Rough figures, taken from calculations and perturbed at random.

System: the As_B–Si_B pair in cubic BAs (F-43m); functional: approximate DFT-HSE06; pairing energy (p-type limit, EF = Ev, positive if bound): about -1.40 eV.
The approximate DFT-HSE06 result for the peak energy of the highest guest-atom jump of vacancy-assisted diffusion of substitutional fluorine on oxygen sites in α-quartz GeO2 (1+ charge state) is about 2.06 eV.
Approximate DFT-r2SCAN | the crystalline MoNbC2–a-ZrO2 interface (remark: a learned potential made the glass) | work of separation with slabs frozen at the interface geometry | about 1.76 J m-2
The hole barrier from BiBrTe into SrFI that approximate r2SCAN+rVV10 with HSE06 band edges assigns to a vertical SrFI/BiBrTe heterostructure of monolayers (remark: this method failed a lab check: barrier for holes) is about 1.6 eV.
Within approximate DFT-r2SCAN, the vacancy formation energy for vacancy-assisted diffusion of substitutional vanadium on platinum sites in Pt (remark: In r2SCAN the guest polarises the host, so that the supercell has 14 Bohr magnetons at the lowest form, and 4 at the saddle) comes to about 0.29 eV.
The approximate PBE0 prediction for the (2+/0) transition level below the conduction band of F on O's site next to Zr on Ga's site in β-Ga2O3 (C2/m) (remark: F_O–Zr_Ga(0) has rearranged away from the named sites; at or just beyond a band edge in HSE06) is about -0.1 eV.
Approximate PBE0 | the C_O–H_i pair in monoclinic ZrO2 (P2_1/c) (remark: C_O–H_i(+7) may not be converged; C_O(+6) may not be converged) | pairing energy ((C_O–H_i)⁷⁺ from C_O⁶⁺ + H_i⁺, positive if bound) | about -1.03 eV
Approximate DFT-r2SCAN Em along [0 1 0] for Co migration by the interstitial mechanism in InGaZnO4 (P2/m, ordered crystalline, charge +2, unpaired electrons: 3): 0.37 eV.
What does approximate r2SCAN+rVV10 with HSE06 band edges give for the electron barrier from SrZrO3 into La2SiO5 of P21/c La2SiO5(10-1) on Pm-3m SrZrO3(110)? about 1.55 eV.
The electron barrier from MgAl2Se4 into WSeTe for a vertical WSeTe/MgAl2Se4 heterostructure of monolayers, according to approximate r2SCAN+rVV10 with HSE06 band edges, is 0.47 eV.
